ML-estimated bulk modulus K of TlZn3 is 55 gigapascals at RT.
Yes — the room-temperature ML-estimated band gap of Ca0.34La2.66S4 is 2.59 electronvolts.